Values estimated by a neural network for known or invented materials (not first-principles results).

When the point defect S_Sr in Y4CaSrS8 [No. 160] is calculated with ML-DD-RSH-CAM (remark: further charges may be stable), the donor level (+1/0) above Ev is 1.38 eV.
We ran ML-DFT-r2SCAN on ScPd6Ag [R3m] and found that its bulk resistivity at room temperature is 16.1 uOhm cm.
We ran an ML model of a dielectric-dependent hybrid with spin–orbit coupling on the junction between NaNbO3 and LaGaxSc1−xO3 (x = 0.25) grown on CaHfO3(001) (remark: this method failed a lab check) and found that its barrier height for holes going from NaNbO3 to LaGa0.25Sc0.75O3 is 0.12 eV.
When CsTaO3 [Pm-3m] is calculated with ML-DFT-PBEsol, the ΔEf is -2.57 eV/atom.
We ran ML-r²SCAN+rVV10 on Mn8CsFr7As8 [No. 129] and found that its electron band mass is 0.57 m₀.
We ran ML-r²SCAN with HSE06 band edges on Cs on S's site in Cs3YBi2S6 [C2/m] (remark: further charges may be stable) and found that its acceptor level (0/-1) above Ev is 1.93 eV.
We ran ML-DFT-r2SCAN on the Hf3TiB4Mo4(001) surface [No. 63] and found that its γ_surf is 3.05 J/m2.
When ScOIn [No. 51] is calculated with ML-DFT-r2SCAN, the bulk modulus K is 77 GPa.